Approximate values from a learned model.

Formula	Symmetry	Method	Unscreened intraband plasma energy [eV]
hexagonal LaMg₁₂Sc₃Sb₈	P6/mmm, #191	ML-DFT (r2SCAN)	2.4
orthorhombic Y₂Al₄SiOs	Cmcm, #63	ML-DFT (r2SCAN)	3.3
TiZnTa	Imma	ML-DFT (r2SCAN)	3.5
Al3Cu3RuPt2Au12	P3m1	ML-DFT (r2SCAN)	5.1
rhombohedral Sc₃MgZn₄	R3̄m, #166	ML-DFT (r2SCAN)	4.0
orthorhombic CaCuZn₂Al	Imm2, #44	ML-DFT (r2SCAN)	6.8
tetragonal Y₅Al₃C₄	P4/mbm, #127	ML-DFT (r2SCAN)	2.1
Zr6AlIn	Pm-3	ML-DFT (r2SCAN)	3.4
orthorhombic Zr₂P₃	Pnna, #52	ML-DFT (r2SCAN)	3.2
orthorhombic MgCuIn	Cmcm, #63	ML-DFT (r2SCAN)	6.6
trigonal W₄IrPd₇	P3̄m1, #164	ML-DFT (r2SCAN)	5.4
tetragonal Sr₂AuH₆	I4/mmm, #139	ML-DFT (r2SCAN)	4.0